Ti3C2Cl2/SnSe monolayer junction / ML-r²SCAN+rVV10 with HSE06 band edges (remark: this method failed a lab check) / Schottky barrier to the conduction band: 1.31 eV
BaEuI4 in C2/c / ML-r²SCAN+rVV10 / hole effective mass m_p*: 37 m_0
Mg15ZnC8 in F-43m, T = 300 K / ML-DFT-r2SCAN / k_L (no isotope scattering): 6.7 W/mK
amorphous Co78Ge22 oxide / ML-r²SCAN+rVV10 (remark: a learned potential made the glass) / formation energy: -1.68 eV atom⁻¹
cubic Co2FeGa (100)/monoclinic ZrO2 (110) interface, coincidence cell 2 / ML-r²SCAN+rVV10 with HSE06 band edges (remark: this method failed a lab check) / Schottky barrier to the conduction band: 1.57 eV
Sc3HfO in P4/mmm / ML-DFT-r2SCAN / bulk modulus: 94 GPa
interface between Al3Sc (111) and N-terminated Ta2N (−12−11) / ML-r²SCAN+rVV10 (remark: this method failed a lab check) / work of separation W_sep: 2.88 J m⁻²
a-SiAsSe (atomic ratio Si:As:Se = 22:33:45) / ML-r²SCAN+D3 (remark: a learned potential made the glass) / predicted E_gap (excl. tail states): 1.89 eV
BaTaAlRh2O8 in R3 / ML-r²SCAN+U (remark: without LO-TO splitting) / highest optical phonon frequency at Γ: 774 cm-1
c-BN (001)/CaMg2 interface / ML-DFT-r2SCAN / energy per unit interface area: 2.99 J m⁻²
Ta2Se5/4H-SiC / ML-r²SCAN with hybrid band edges (remark: a learned potential made the glass; this method failed a lab check) / conduction band offset (CBO, barrier for electrons): 0.43 eV
Ca5InS2 in I4/mmm / ML-r²SCAN+rVV10 / predicted energy gap: 0.00 eV
FeZrB amorphous alloy (atomic ratio Fe:Zr:B = 74:9:17) / ML-DFT-r2SCAN (remark: a learned potential made the glass) / mass density: 7.30 g cm⁻³
interface between AgMg (110) and Ta2Si (101) / ML-r²SCAN+rVV10 (remark: this method failed a lab check) / work of separation W_sep: 2.61 J m⁻²
TlInSnBr6 in P312 / ML-r²SCAN+rVV10 / electron effective mass m*: 0.82 m_0
Ge3Ga in Pm-3n, (110) surface / ML-DFT-r2SCAN / work function φ: 4.58 eV